Throughout this document, values are a machine-learned model's estimates of what the named functional would produce, not calculations or measurements. Some random noise has been added.

For the vacancy-dopant cluster SnS3V in germanium (remark: all defects neutral), the ML-HSE06 cumulative binding energy is 6.5 eV.
For a complex of the Bi-on-O substitution and Na at an interstitial site at nearest-neighbour separation in bixbyite Sc2O3, the ML-HSE06 binding energy (neutral pair relative to its separate neutral parts, positive if bound) is 2.5 eV.
Note on a single C adatom immediately neighbouring the Nb_Mo substitutional defect in monolayer MoSe2: binding energy (neutral pair relative to its separate neutral parts, positive if bound) with ML-HSE06 is 0.7 eV.
According to ML-r2SCAN, the interfacial work of separation for the W(110)-on-anti-CdI2-type Nb2C(0001) interface carrying 3.5 atoms/nm² of Cr (remark: not checked against measurements) equals about 4.3 J/m2.
In the case of the VSi2/SiGe(001) heterointerface hosting an interstitial Ag atom (remark: an idealized interface), the solute segregation energy (energy with the dopant at its preferred interface site less that with it in the semiconductor) from ML-r2SCAN is -1.7 eV.
The ML-r2SCAN number for the segregation energy (dopant energy at the best interface site minus that inside the semiconductor) of interstitial Ti at the interface of Yb3Si5 (AlB2 type with ordered vacancies) on SiGe(001) (remark: an idealized interface) is -1.5 eV.
With exchange and correlation described by ML-HSE06, the binding energy of the added interstitial for the S2V complex in silicon with the S_i defect attached (remark: all defects neutral) is 4.17 eV.
The dopant segregation energy (positive if the dopant prefers the semiconductor interior to every interface site) for one Zn atom in an interstitial position where VNi2 meets Ge(001) (remark: an idealized interface), according to ML-r2SCAN, is about -1.56 eV.
[ML-HSE06] The pairing energy (isolated neutral defects minus neutral pair, positive if bound) for interstitial Ta adjacent to one Si atom in place of a host Te atom in zinc-blende ZnTe is 2.9 eV.
ML-HSE06 puts the binding energy (cost of moving the two defects far apart, all species neutral) for the nearest-neighbour configuration of one In atom in place of a host Ge atom and Mn occupying one Ge site in germanium at about 0.04 eV.
Our ML-r2SCAN estimate of the film-substrate work of separation (including relaxation, with the impurity remaining on the surface where it is more stable) for the Pd(001)/Y2O3(110) (bixbyite structure) interface after the addition of O impurities at 2.5e14 cm⁻² (remark: not checked against measurements) is 1.4 J/m2.
